Machine-learning estimates, not calculations

surrogate r2SCAN+rVV10 predicts that a Fm-3m Co<sub>2</sub>FeAl(100)/Fm-3m Co<sub>2</sub>MnSi(110) junction has a work of separation of 4.61 J/m2.

surrogate r2SCAN+rVV10 gives a Pmmn copper monotelluride (001)/Pbam Ru<sub>5</sub>Si<sub>3</sub>(110) junction a work of separation of 1.77 J/m2.

surrogate r2SCAN+rVV10 gives a P4<sub>1</sub>2<sub>1</sub>2 Ti<sub>5</sub>Si<sub>4</sub>(100)/P-3m1 zirconium ditelluride (0001) junction a work of separation of 1.43 J/m2.

surrogate r2SCAN+rVV10 gives a P6<sub>3</sub>/mmc Ti<sub>2</sub>GaN(0001)/Fm-3m mercuric fluoride (111) junction (remark: this method failed a lab check: work of separation) a work of separation of 5.23 J/m2.

surrogate r2SCAN+rVV10 predicts that a P-31m ditantalum nitride (10-10)/Fdd2 platinum tetrafluoride (010) junction (remark: this method failed a lab check: work of separation) has a work of separation of 5.72 J/m2.

surrogate r2SCAN+rVV10 predicts that Pnma Pt3Ge2(001) on Fm-3m Co2MnSn(111) has a work of separation of 3.28 J/m2.

surrogate r2SCAN+rVV10 gives an I4/mmm molybdenum disilicide (001)/F-43m zinc telluride (100) junction (remark: this method failed a lab check: work of separation) a work of separation of 1.15 J/m2.

surrogate r2SCAN+rVV10 gives a P-62m Pt<sub>2</sub>Ge(10-10)/Pm-3m cesium lead fluoride (100) junction (remark: this method failed a lab check: work of separation) a work of separation of 0.69 J/m2.

surrogate r2SCAN+rVV10 gives an I4/mmm NbGa<sub>3</sub>(101)/P6<sub>3</sub>mc indium nitride (0001)A junction (remark: this method failed a lab check: work of separation) a work of separation of 2.67 J/m2.

surrogate r2SCAN+rVV10 gives the barium(110)/tin monoxide (001) (litharge type) interface (remark: this method failed a lab check: a work of adhesion's change between two substrates) a work of separation of 0.53 J/m2.

surrogate r2SCAN+rVV10 gives a P-42<sub>1</sub>m barium trisulfide (100)/C2/c yttrium orthosilicate (10-1) junction a work of separation of 0.65 J/m2.

surrogate r2SCAN+rVV10 predicts that F-43m VFeSb(100) on Pm-3m KTaO3(110) has a work of separation of 1.4 J/m2.